Surrogate-model predictions

P6<sub>3</sub>/mmc Hf<sub>3</sub>Al<sub>3</sub>C<sub>5</sub>(0001) on a P-3m1 ZrTe<sub>2</sub>(0001) substrate by ML-predicted r2SCAN+rVV10 -> W<sub>sep</sub> 1.22 J/m2
Rh(111) on SrF2(110) (fluorite structure) by ML-predicted r2SCAN+rVV10 (remark: this method failed a lab check: a work of adhesion's change between two substrates) -> W<sub>sep</sub> 0.56 J/m2
Ca(111) deposited on CaMoO<sub>4</sub>(112) by ML-predicted r2SCAN+rVV10 (remark: this method failed a lab check: a work of adhesion's change between two substrates) -> W<sub>sep</sub> 1.55 J/m2
I-42d AgInS<sub>2</sub>(101) on a F-43m LiAlGe(110) substrate by ML-predicted r2SCAN+rVV10 -> W<sub>sep</sub> 1.22 J/m2
P-3m1 CaMg<sub>2</sub>Sb<sub>2</sub>(0001) on a P4mm BaTiO<sub>3</sub>(110) substrate by ML-predicted r2SCAN+rVV10 -> W<sub>sep</sub> 1.1 J/m2
Fm-3m ThN(100) on a F-43m GaAs(100) substrate by ML-predicted r2SCAN+rVV10 (remark: this method failed a lab check: work of separation) -> W<sub>sep</sub> 1.83 J/m2
Im-3m Ta(110) on a Pm-3m KMgH<sub>3</sub>(110) substrate by ML-predicted r2SCAN+rVV10 (remark: this method failed a lab check: work of separation) -> W<sub>sep</sub> 1.75 J/m2
P6/mmm TaB<sub>2</sub>(0001) on a P4<sub>2</sub>/mnm RuO<sub>2</sub>(101) substrate by ML-predicted r2SCAN+rVV10 -> W<sub>sep</sub> 5.12 J/m2